# Output of a DFT surrogate for known or invented materials (not simulated directly)

Calculations on NaSrAs3O9 (space group P-1) with ML-r2SCAN+rVV10 yield a hole eff. mass of 7.1 m_e.
With ML-r2SCAN+rVV10 with HSE06 band edges, we obtain for 1L-InSe in contact with Ni (110) (remark: this method failed a lab check) a Schottky barrier to the conduction band of 0.50 eV.
Calculations on Ag16BaMg7Ge8Se32 (space group P1) with ML-HSEsol yield a formation enthalpy of -0.59 eV per atom.
With ML-r2SCAN, we obtain for ScVW2C4 (space group R-3m) a bulk modulus B of 306 GPa.